Calculated results with some random noise added

Crystal & Symmetry & System & Functional & Remark & Result \\
\hline
Ge & Fd-3m & Sn migration by the vacancy mechanism, diamond-cubic, on Ge's site, paired with a vacancy of Ge, charge -1, unpaired electrons: 1 & approximate HSE06 hybrid DFT & At the lowest form or the saddle a carrier is only weakly bound, and spreads over much of the supercell; The program warned of excitonic_instability at the lowest form or on the highest hop, so an electronic state may not be the lowest & migration barrier in all three dimensions 1.33 eV \\
zirconium oxide & P21/c, no. 14 & migration of the indium interstitial, monoclinic, q = +3 & approximate r2SCAN meta-GGA & - & ΔE_m for migration in the (-1 0 2) plane 2.38 eV \\
CaF2 & Fm-3m & Li migration by the interstitial mechanism, fluorite-type, charge +1 & approximate r2SCAN meta-GGA & - & migration barrier in all three dimensions 0.79 eV \\
BeO & P63mc & F migration by the interstitial mechanism, wurtzite, charge +1 & approximate r2SCAN meta-GGA & At the highest saddle the closed shell isn't the lowest electronic state & migration barrier in all three dimensions 2.39 eV \\
GeO2 & P42/mnm & Pd migration by the interstitial mechanism, rutile, charge +2 & approximate HSE06 hybrid DFT & - & migration barrier along [0 0 1] 1.53 eV \\
zirconium orthosilicate & I41/amd, no. 141 & migration of the titanium interstitial, zircon-type, q = +4 & approximate r2SCAN meta-GGA & In r2SCAN a form with the displaced host atom further from the guest, or the host further rearranged, lies up to 0.6 eV below the lowest compact form & migration barrier along [0 0 1] 0.84 eV \\
stannous oxide & P4/nmm, no. 129 & migration of the manganese interstitial, tetragonal, q = +2, unpaired electrons: 5 & approximate r2SCAN meta-GGA & - & ΔE_m for migration in the (0 0 1) plane 0.96 eV \\
silicon carbide & P63mc, no. 186 & migration of the molybdenum interstitial, 4H, q = +1, unpaired electrons: 1 & approximate r2SCAN meta-GGA & - & ΔE_m for migration in the (0 0 1) plane 3.52 eV \\